Estimated by a model fitted to DFT

With surrogate r2SCAN+rVV10, we obtain for P-3m1 Ta2C(10-10) on P2/c YTaO4(001) (remark: this method failed a lab check: work of separation) a work of separation of 2.5 J/m2. Calculations on rhombohedral CaSnO3(0001) with a cubic LaSb(100) overlayer with surrogate r2SCAN+rVV10 (remark: this method failed a lab check: work of separation) yield a work of separation of 0.7 J/m2. With surrogate r2SCAN+rVV10, we obtain for tetragonal PbTiO3(100) with an orthorhombic TiB(101) overlayer (remark: this method failed a lab check: work of separation) a work of separation of 3.3 J/m2. With surrogate r2SCAN+rVV10, we obtain for Ce(001) deposited on TiAl-terminated Ti3AlC(111) (remark: this method has passed no lab check, and failed one on pairs that react) a work of separation of 2.8 J/m2. Calculations on rhombohedral Sb2Te3(0001) with a rhombohedral BaSnF6(11-20) overlayer with surrogate r2SCAN+rVV10 yield a work of separation of 0.2 J/m2. Calculations on orthorhombic LaYO3(100) with a cubic Ni3Si(110) overlayer with surrogate r2SCAN+rVV10 (remark: this method failed a lab check: work of separation) yield a work of separation of 2.2 J/m2. Calculations on cubic HfC(100) with a cubic NdPt2(111) overlayer with surrogate r2SCAN+rVV10 yield a work of separation of 2.5 J/m2. Calculations on P63/mmc Re(0001) on Fm-3m Cs2PtCl6(100) with surrogate r2SCAN+rVV10 (remark: this method failed a lab check: work of separation) yield a work of separation of 0.4 J/m2. With surrogate r2SCAN+rVV10, we obtain for hexagonal CdSe(10-10) with a monoclinic ScTaO4(11-1) overlayer a work of separation of 0.5 J/m2. With surrogate r2SCAN+rVV10, we obtain for P-3m1 Ba5Nb4O15(0001) on Immm RbO(011) a work of separation of 0.6 J/m2. With surrogate r2SCAN+rVV10, we obtain for orthorhombic SrSi6N8(100) with a tetragonal Ca4Sb2O(001) overlayer a work of separation of 1.7 J/m2. With surrogate r2SCAN+rVV10, we obtain for TiN(001) deposited on BeO(10−10) (remark: this method failed a lab check: a work of adhesion's change between two substrates) a work of separation of 0.7 J/m2. With surrogate r2SCAN+rVV10, we obtain for rhombohedral Ti5Al2C3(0001) with a cubic LaMg3(111) overlayer a work of separation of 2.5 J/m2. Calculations on cubic CdS(110) with a cubic LaMg(110) overlayer with surrogate r2SCAN+rVV10 (remark: this method failed a lab check: work of separation) yield a work of separation of 2 J/m2. Calculations on cubic Pt(111) with a tetragonal CuAl2(101) overlayer with surrogate r2SCAN+rVV10 yield a work of separation of 4.5 J/m2. Calculations on monoclinic HfSe3(001) with a cubic YPt2(110) overlayer with surrogate r2SCAN+rVV10 (remark: this method failed a lab check: work of separation) yield a work of separation of 1.7 J/m2.